Surrogate-model predictions for known or invented materials:

ML-DFT-r2SCAN run on Cu alloyed with As (T = 750 K) finished: free energy of segregation to grain boundaries = -0.59 eV
ML-DFT-r2SCAN run on Ni alloyed with Zn (T = 600 K) finished: free energy of segregation to grain boundaries = -0.17 eV
ML-DFT-r2SCAN run on Co alloyed with Ga (T = 400 K) finished: free energy of segregation to grain boundaries = -0.21 eV
ML-DFT-r2SCAN run on Al alloyed with La (T = 650 K) finished: free energy of segregation to grain boundaries = -1.80 eV
ML-DFT-r2SCAN run on H in Ag at 900 K finished: free energy of segregation to grain boundaries = 0.01 eV
ML-DFT-r2SCAN run on Ag alloyed with Ba (T = 550 K) finished: free energy of segregation to grain boundaries = -1.38 eV
ML-DFT-r2SCAN run on Au alloyed with Se (T = 750 K) finished: free energy of segregation to grain boundaries = -0.45 eV
ML-DFT-r2SCAN run on Ir alloyed with Hg (T = 600 K) finished: free energy of segregation to grain boundaries = -0.99 eV
ML-DFT-r2SCAN run on S in hcp Co at 900 K finished: free energy of segregation to grain boundaries = -0.92 eV
ML-DFT-r2SCAN run on O in Cu at 500 K finished: free energy of segregation to grain boundaries = -0.87 eV
ML-DFT-r2SCAN run on Pt alloyed with I (T = 800 K) finished: free energy of segregation to grain boundaries = -0.98 eV
ML-DFT-r2SCAN run on Co in hcp Co at 500 K finished: free energy of segregation to grain boundaries = -0.10 eV
ML-DFT-r2SCAN run on Ir alloyed with Be (T = 700 K) finished: free energy of segregation to grain boundaries = -0.67 eV
ML-DFT-r2SCAN run on Mo alloyed with Ba (T = 900 K) finished: free energy of segregation to grain boundaries = -2.49 eV
ML-DFT-r2SCAN run on B solute in hcp Co at 600 K finished: free energy of segregation to grain boundaries = -1.31 eV
ML-DFT-r2SCAN run on Al alloyed with Tl (T = 550 K) finished: free energy of segregation to grain boundaries = -0.76 eV